A fitted model's guesses for possibly hypothetical materials (not calculations):

Ru2WCu in Fm-3m, (110) surface | ML-r2SCAN | surface energy per unit area: 2.73 J/m²
Cu4SnP10 in R3m, rhombohedral | ML-r2SCAN | total (electronic + ionic) dielectric constant: 16.9
Fe7Sc(PO4)8 in P1, triclinic | ML-r2SCAN+U | G-modulus: 11.8 GPa
Ga8AuSe2 in P2, monoclinic | ML-r2SCAN | Drude plasma frequency: 3.81 eV